ML estimates for possibly hypothetical materials (not first-principles results)

Q: What does an ML model of a learned potential give for amorphous Mg0.48Si0.42Sr0.1O1.42?
A: The mass density is 2.92 g/cm³.